Machine-learning estimates, not calculations

Task: estimate the ML-predicted r²SCAN+rVV10 result for P-3m1 Co₂AlSi₂(11-20) on Cmce KO(110) (remark: this method failed a lab check: work of separation).
Answer: W_sep 1.17 J/m2

Task: estimate the ML-predicted r²SCAN+rVV10 result for TiAl-terminated Ti₃AlN(111) covered by Pd(111) (remark: this method has passed no lab check, and failed one on pairs that react).
Answer: W_sep 5.26 J/m2

Q: What does ML-predicted r²SCAN+rVV10 give for Pm-3m SrTl(111) on Fd-3m Co₃O₄(111) (remark: this method failed a lab check: work of separation)?
A: The W_sep is 2.99 J/m2.

Task: estimate the ML-predicted r²SCAN+rVV10 result for Pm-3m FeRh(100) on Pm-3m NiAl(110).
Answer: W_sep 3.72 J/m2